Estimated by a model fitted to DFT

Calculations on a film of orthorhombic Sr₃GeO(010) on orthorhombic MgSiN₂(010) with ML-predicted r2SCAN+rVV10 yield an ideal work of separation of 1.6 J/m^2. Calculations on a film of cubic SrHg(110) on hexagonal Ho(101̄0) with ML-predicted r2SCAN+rVV10 yield an ideal work of separation of 1.6 J/m^2. With ML-predicted r2SCAN+rVV10, we obtain for a film of cubic Laves phase YNi₂(111) on trigonal BaMg₂As₂(0001) (remark: this method failed a lab check: work of separation) an ideal work of separation of 2.1 J/m^2. Calculations on a film of rhombohedral MgAl₂Se₄(0001) on fluorite-type RaF₂(111) with ML-predicted r2SCAN+rVV10 yield an ideal work of separation of 0.6 J/m^2.